Estimated by a model fitted to DFT

ML-predicted hybrid DFT (HSE06) run on m-hafnium dioxide, Se-Mg pair (Se_O–Mg_Hf) (remark: shallow levels aren't counted) finished: charge-state transition level (0/-2) referenced to the VBM = 2.55 eV